Task: estimate the ML-r²SCAN result for hexagonal Ba2CuGe2Pt3 (P-6).
Answer: product of electrical resistivity ρ and carrier mean free path λ 19.2 ×10⁻¹⁶ Ω m²

Q: What does ML-r²SCAN give for La2InSn2 (Immm)?
A: The product of electrical resistivity ρ and carrier mean free path λ is 22.8 ×10⁻¹⁶ Ω m².

Task: estimate the ML-r²SCAN result for hexagonal Sm5AuSn3 (P63/mcm).
Answer: product of electrical resistivity ρ and carrier mean free path λ 33.1 ×10⁻¹⁶ Ω m²

Task: estimate the ML-r²SCAN result for tetragonal La5Ni2Ga (I4/mcm).
Answer: product of electrical resistivity ρ and carrier mean free path λ 26.6 ×10⁻¹⁶ Ω m²

Task: estimate the ML-r²SCAN result for orthorhombic Ba3Sr4Ag4 (Immm).
Answer: product of electrical resistivity ρ and carrier mean free path λ 31.4 ×10⁻¹⁶ Ω m²

Q: What does ML-r²SCAN give for monoclinic Ca2In3Pb (P2/m)?
A: The product of electrical resistivity ρ and carrier mean free path λ is 16.4 ×10⁻¹⁶ Ω m².

Q: What does ML-r²SCAN give for MgRhNi (Imma)?
A: The product of electrical resistivity ρ and carrier mean free path λ is 10.5 ×10⁻¹⁶ Ω m².

Task: estimate the ML-r²SCAN result for trigonal Li2Cu4Si3 (P-31m).
Answer: product of electrical resistivity ρ and carrier mean free path λ 12.9 ×10⁻¹⁶ Ω m²